Formula & Symmetry & Method & Bulk resistivity at room temperature [uOhm cm] \\
\hline
BaZrAs2 & I4mm & ML-DFT-PBEsol & 57 \\